compound	symmetry	system	theory	remark	result
amorphous Sc₀.₇Ge₀.₃ON₀.₄₃/Ge interface	-	-	ML-r2SCAN with hybrid band edges	a learned potential made the glass; this method failed a lab check	electron barrier 2.0 eV
Y₀.₅Bi₀.₅Sc₀.₇₅Lu₀.₂₅O₃/SrZrO₃ on a (001) Ba₀.₅Pb₀.₅Zr₀.₅Ge₀.₅O₃ substrate	-	-	an ML model of a dielectric-dependent hybrid + SOC	this method failed a lab check	hole barrier from the first layer into the second 1.3 eV
C₆H₁₂ClNO₂	P2₁, no. 4	-	ML-HSE	-	electronic permittivity 2.4
CuPd(110) deposited on TaN-terminated Ta₂N(−12−11)	-	-	ML-r2SCAN+rVV10	this method failed a lab check	work of separation 3.9 J/m²
InAs/In0.3125Al0.6875As0.5625Sb0.4375 on GaSb(001)	-	-	ML-HSE06 + SOC	this method failed a lab check	hole barrier from the first layer into the second -0.1 eV
melt-quenched amorphous Ni₀.₆₈La₀.₂₂Hf₀.₁	-	-	ML-r²SCAN	a learned potential made the glass	formation energy -0.3 eV/atom
VFeRu	P-3m1, no. 164	(10-14) surface plane	ML-RPBE	-	adsorption energy of N by RPBE -1.6 eV
Ag₄Zn₅Ga₂	C2/m, no. 12	-	ML-r2SCAN, quasi-harmonic to first order	-	mean linear thermal expansion at 300 K by r2SCAN 22 10⁻⁶/K